Throughout this document, values are a machine-learned model's estimates of what the named functional would produce, not calculations or measurements. Some random noise has been added.

Question: For BaGe on Si(001) with one Au atom in an interstitial position at the interface (remark: an idealized interface), what is the interface segregation energy in ML-estimated r2SCAN? Answer: -3.21 eV.
Based on ML-estimated r2SCAN, the bulk-to-interface segregation energy for the IrGe/SiGe(110) heterointerface hosting one Se atom in place of a host Si atom (remark: an idealized interface) is estimated at about -2.22 eV.
Density functional theory with ML-estimated r2SCAN puts the interface segregation energy for interstitial Hf at an interface site in the ZrGe2/SiGe(001) stack (remark: an idealized interface) at -2.6 eV.
According to ML-estimated r2SCAN, the minimum segregation energy (interface minus semiconductor interior, at the most favourable site) for Hf2Cu (relaxed from COD 1524980) on Si(110) with Ga substituting for Si at the interface (remark: an idealized interface) equals -1.2 eV.
Using ML-estimated r2SCAN, we find that the bulk-to-interface segregation energy for interstitial Al at the Si(001) face beneath a layer of amorphous ScTaO4 (remark: an idealized interface; a learned potential made the glass) is about -2.7 eV.
For the Ge-on-Si substitution sitting between the ErAu film and the Si(111) surface (remark: an idealized interface), ML-estimated r2SCAN gives the minimum segregation energy (interface minus semiconductor interior, at the most favourable site) as 0.0 eV.
Within ML-estimated r2SCAN, the segregation energy per atom (most stable interface position minus a position inside the semiconductor) for As at a site normally held by Si at the interface of Si(001) with an overlayer of Ti (remark: an idealized interface) comes to -1.0 eV.
